Output of a DFT surrogate (not simulated directly):

ML-r²SCAN+rVV10 run on hexagonal InGaO3(11-20) on cubic BAs(110) (remark: this method failed a lab check) finished: work of separation = 1.70 J/m²